Surrogate-model predictions

HfO2 in Pca21, complex of S in place of one O atom and substitutional Ta on the Hf sublattice
functional: ML-HSE06
remark: shallow levels aren't counted
energy of the +7/+5 transition above the valence band top: 0.75 eV

3C-SiC, nearest-neighbour pair of As at a site normally held by C and the B_C substitutional defect
functional: surrogate HSE06
binding energy (positive if they attract) (As_C(+1) + B_C(0) → As_C–B_C(+1)): 0.37 eV

h-BN in P63/mmc, nearest-neighbor pair of Ti substituting for B and C replacing a B atom
functional: ML-estimated HSE06
remark: shallow levels aren't counted
(0/-1) level measured from the valence band maximum: 4.66 eV

α-Al2O3 in R-3c, Zr on Al's site next to interstitial Cu
functional: ML-estimated HSE06
remark: shallow levels aren't counted
transition level above valence band (+3/+2): 2.16 eV

Hf0.5Zr0.5O2 in hafnia's polar orthorhombic form, with Hf and Zr in alternate (001) planes, Na occupying one Hf site and a single Sr atom replacing Hf on neighbouring sites
functional: ML-HSE06
neutral complex dissociation energy: 1.08 eV